Surrogate-model predictions

Compound  Method  Remark  Interfacial work of separation [J/m²]
YbIn(110)/BaSb2O6(10-12) interface  ML-estimated r2SCAN+rVV10  this method failed a lab check: work of separation  2.72
YB2(10-11)/VB(010) interface  ML-estimated r2SCAN+rVV10  -  3.94
TaAs2(20-1)/Hf2Si(001) interface  ML-estimated r2SCAN+rVV10  -  3.73
P6222 TaGe2(0001) on P63/mmc Zr(0001)  ML-estimated r2SCAN+rVV10  -  4.02
P-31m Ta2N(10-10) on P42/mnm RuO2(100)  ML-estimated r2SCAN+rVV10  -  4.2
P63/mmc Tc(0001) on Fm-3m Rh(110)  ML-estimated r2SCAN+rVV10  -  4.88
tetragonal GeO2(100)/La2SiO5(010) interface  ML-estimated r2SCAN+rVV10  -  0.95
Si-terminated W5Si3(110) covered by Mo(110)  ML-estimated r2SCAN+rVV10  this method has passed no lab check, and failed one on pairs that react  3.96
Ta3B2(100)/Y5Ge3(10-10) interface  ML-estimated r2SCAN+rVV10  -  3.28
Co2FeAl(100)/BiInO3(010) interface  ML-estimated r2SCAN+rVV10  this method failed a lab check: work of separation  2.01
Pt2Ge3(100)/AgCu2PS4(110) interface  ML-estimated r2SCAN+rVV10  this method failed a lab check: work of separation  1.13
NiAs(10-10)/hexagonal MoTe2(0001) interface  ML-estimated r2SCAN+rVV10  this method failed a lab check: work of separation  0.38
Rb2SnCl6(100)/Si2CN4(100) interface  ML-estimated r2SCAN+rVV10  -  0.33
RhTe(10-10)/MgV2O6(001) interface  ML-estimated r2SCAN+rVV10  this method failed a lab check: work of separation  0.3
NbIr(100)/NaMgF3(001) interface  ML-estimated r2SCAN+rVV10  this method failed a lab check: work of separation  1.11
PbF2(110) covered by Ti(0001)  ML-estimated r2SCAN+rVV10  this method failed a lab check: a work of adhesion's change between two substrates  2.84